Hf2Ga3 on 3C-SiC(110) by ML-r²SCAN with HSE06 band edges (remark: this method failed a lab check) → electron barrier 0.56 eV
MgTe0.75Se0.25/Hg0.3125Cd0.4375Mg0.25Te on a (001) GaSb substrate by ML-HSE06 with spin–orbit coupling (remark: this method failed a lab check) → hole barrier from the first layer into the second -0.86 eV
Ti2Mg2BaO7 (space group I4/mmm) by ML-DFT (r2SCAN) (remark: without LO-TO splitting) → top optical phonon 720 cm⁻¹
Pt host with Rh solute at T = 800 K by ML-DFT (r2SCAN) → free energy of segregation to grain boundaries 0.07 eV